Rough figures, taken from calculations and perturbed at random

Within approximate DFT (r2SCAN), La migration by the interstitial mechanism in YF3 (Pnma) (orthorhombic, charge +3) (remark: In r2SCAN a form with the displaced host atom further from the guest, or the host further rearranged, lies up to 0.4 eV below the lowest compact form) is found to have a migration energy in the (1 0 0) plane of 1.51 eV.
Migration of the gallium interstitial in MgO (magnesium oxide) (3+ charge state) was studied in approximate hybrid DFT (HSE06), where its E_mig for 3D diffusion equals 0.26 eV.
Within approximate hybrid DFT (HSE06), Na migration by the interstitial mechanism in BAs (F-43m) (zinc-blende, charge +1) is found to have an E_mig for 3D diffusion of 2.03 eV.
Within approximate DFT (r2SCAN), migration of the antimony interstitial in GaP (gallium phosphide) (1- charge state) is found to have an E_mig for 3D diffusion of 1.74 eV.
Migration of the sodium interstitial in CdTe (cadmium telluride) (1+ charge state) was studied in approximate DFT (r2SCAN), where its E_mig for 3D diffusion equals 0.93 eV.
Within approximate DFT (r2SCAN), migration of the nickel interstitial in GaN (gallium nitride) (2+ charge state, unpaired electrons: 2) is found to have a migration energy in the (0 0 1) plane of 1.72 eV.
Migration of the tantalum interstitial in ZnO (zinc oxide) (5+ charge state) was studied in approximate DFT (r2SCAN) (remark: In r2SCAN a form with the displaced host atom further from the guest, or the host further rearranged, lies up to 0.8 eV below the lowest compact form), where its migration energy in the (0 0 1) plane equals 0.72 eV.
Within approximate DFT (r2SCAN), migration of the argon interstitial in rutile tin dioxide (P4_2/mnm) (neutral charge state) is found to have a ΔEm ([0 0 1] direction) of 0.84 eV.